* amorphous Si67Hf19P8Mg6 oxide: ML-r2SCAN with HSE06's shift (remark: a learned potential made the glass; this method failed a lab check) predicted optical gap E$_{opt}$ from Tauc extrapolation 6.4 eV
* Pt (100) (Fm$\bar{3}$m)/KNdS$_{2}$ (10$\bar{1}$4) (R$\bar{3}$m): ML-r2SCAN+rVV10 with HSE06 band edges (remark: this method failed a lab check; 4f levels left out) Schottky barrier Φ$_{n}$ 1.0 eV
* a-SiAlON (23.2 at.% Si, 14.2 at.% Al, 52.6 at.% O and 10 at.% N): an ML model of a learned potential density (d) 2.6 g/cc
* Ga2 N4 Sr3 (C2/c, no. 15), gallium-site vacancy, under the most favorable growth conditions for the defect: ML-r2SCAN with HSE06 band edges (remark: further charges may be stable) midgap formation energy 3.3 eV
* Ge1 Hg1 Sb2 (I$\bar{4}$2d, no. 122): ML-HSE06 predicted VBM–CBM gap 0.0 eV
* film of Ti$_{3}$Au on a-Al$_{2}$O$_{3}$: ML-r2SCAN (remark: a learned potential made the glass) work per unit area to separate the interface without relaxation 2.9 J m-2
* GaSb$_{0.75}$As$_{0.25}$/In$_{0.125}$Al$_{0.625}$Ga$_{0.25}$Sb heterojunction grown on InAs$_{0.75}$Sb$_{0.25}$(001): ML-HSE06 + spin-orbit coupling (remark: this method failed a lab check) E$_{c}$(second layer) - E$_{c}$(first layer) 0.9 eV
* Ca (110) (Fm$\bar{3}$m) deposited on CaCd$_{2}$P$_{2}$ (10$\bar{1}$1) (P$\bar{3}$m1): ML-r2SCAN+rVV10 (remark: this method failed a lab check) work of separation per unit area 1.4 J m-2